Estimated by a model fitted to DFT

Compound, Functional, Remark, Result
monoclinic SrBi2O4(100)/cubic ScNiSb(110) interface, ML-r2SCAN+rVV10, -, work per unit area to separate the interface into two free surfaces 1.07 J m⁻²
hexagonal ZrNi3(0001)/cubic Ir(100) interface, ML-r2SCAN+rVV10, -, work per unit area to separate the interface into two free surfaces 5.4 J m⁻²
rhombohedral HgIn(11-20)/monoclinic HgCdO2(100) interface, ML-r2SCAN+rVV10, this method failed a lab check: work of separation, work per unit area to separate the interface into two free surfaces 0.88 J m⁻²
rhombohedral AlF3(01-12)/orthorhombic BaBr2(100) interface, ML-r2SCAN+rVV10, -, work per unit area to separate the interface into two free surfaces 0.95 J m⁻²
orthorhombic Ag3Sn(001)/TiSi2(111) [Fddd] interface, ML-r2SCAN+rVV10, -, work per unit area to separate the interface into two free surfaces 1.53 J m⁻²
Pt(111)/Ta-terminated TaN(10−11) (tungsten carbide structure), ML-r2SCAN+rVV10, "this method has passed no lab check, and failed one on pairs that react", reversible work per unit area to separate the interface into two free surfaces 5.31 J m⁻²
P-421c Pd4Se(110) on P-6m2 WC(10-10), ML-r2SCAN+rVV10, -, work per unit area to separate the interface into two free surfaces 3.58 J m⁻²
Pnma Co2Si(101) on C2/m Ga2O3(100), ML-r2SCAN+rVV10, this method failed a lab check: work of separation, work per unit area to separate the interface into two free surfaces 1.34 J m⁻²